Nd2Ge2O7 (Fd-3m), O_Nd by ML-r2SCAN with HSE06 band edges (remark: further charges may be stable; 4f levels left out) => transition level above valence band (0/-1) 1.95 eV